Estimates from a network trained on simulations for real and hypothetical materials (not first-principles results).

We ran ML-HSE06 hybrid DFT on Na2RbPuBr6 [No. 71] and found that its predicted minimum direct band gap is 3.4 eV.

We ran ML-HSE06 hybrid DFT on Tl2Zn3Te4 [No. 72] and found that its predicted minimum direct band gap is 1.6 eV.

We ran ML-r2SCAN meta-GGA on BaGaF6 [P2/c] and found that its predicted minimum direct band gap is 0.8 eV.

We ran ML-HSE06 hybrid DFT on NiHfBr6 [No. 146] and found that its predicted minimum direct band gap is 3.7 eV.

We ran ML-r2SCAN+rVV10 on LiYZrON2 [No. 156] and found that its predicted minimum direct band gap is 2.9 eV.

When B13H12I2FeN3Zn3 [P-1] is calculated with ML-HSE06 hybrid DFT, the predicted minimum direct band gap is 3.2 eV.

When MnPNbO6 [P21212] is calculated with ML-r2SCAN+U, the predicted minimum direct band gap is 2.7 eV.

When C14H18Br2N2O2 [P-1] is calculated with ML-HSE06 hybrid DFT, the predicted minimum direct band gap is 3.8 eV.